Q: What does ML-HSE06 give for HfMnSn2Sb4O16 (P-4m2)?
A: The estimated energy gap is 1.53 eV.

Q: What does ML-RPBE give for a (010)-oriented surface of Ga1 Si1 Zr1 (Cmcm, orthorhombic)?
A: The N adsorption energy (RPBE) is -0.31 eV.

Q: What does ML-HSE06 give for a (100)-oriented surface of F4 In1 Li1 (P2/c, monoclinic) (from the bulk band edges)?
A: The ionisation energy is 11.01 eV.

Q: What does ML-r2SCAN+rVV10 give for Bi3 Na1 Se5 (C2/m, monoclinic)?
A: The ΔH_f is -0.60 eV/atom.

Q: What does ML-r2SCAN with HSE06 band edges give for the samarium/InGaP2(001) interface (remark: this method failed a lab check; 4f levels left out)?
A: The Φ_Bn is 0.46 eV.

Q: What does ML-r2SCAN give for CaPtAl4Ge2 (R-3m)?
A: The estimated energy gap is 0.00 eV.

Q: What does ML-r2SCAN give for Ca3 Hf1 Sb4 (P21/c, monoclinic)?
A: The bare plasma frequency ω_pl is 1.78 eV.

Task: estimate the ML-r2SCAN result for the a-SiO2/a-HfO2 interface with KO_x interlayer (remark: a learned potential made the glass; this method failed a lab check; the HfO2 is largely crystalline).
Answer: ΔV_th -2.102 V

Q: What does ML-r2SCAN+rVV10 give for bismuth oxyiodide monolayer/PtTe?
A: The W_ad (unrelaxed) is 0.25 J m⁻².

Task: estimate the ML-r2SCAN result for Y2RuAg2 (I4/mmm).
Answer: bare plasma frequency ω_pl 4.17 eV

Task: estimate the ML-r2SCAN result for amorphous Te25Sb11Se64 (remark: a learned potential made the glass).
Answer: DC dielectric constant 21.9

Q: What does ML-HSE06 give for InSbS4 (P2/m)?
A: The ε_inf is 6.96.